Estimates, from a fitted model

ML-estimated elastic constant C44 [gigapascals]:
CuSi is 65
TmSiAsO6 is 73
Cs2Ag3IrCl8 is 6.8
AgTl (Fm-3m, #225) is 18.6
Mg0.96Fe0.04O2H2 is 23.5
Al0.5Y0.5N is 98
Ba4IrO6 is 39.7
FeGaCu2 is 94
F2 is 1.66
Dy2H4O9Ti2 is 49.7
Mn3Ru is 116
Re0.43Os0.57 is 217
Mn3Bi2F12 is 30.3
Tl3Te3As is 7.9
Cs0.9Rb0.1Cl is 7.4
Y2Be17 is 116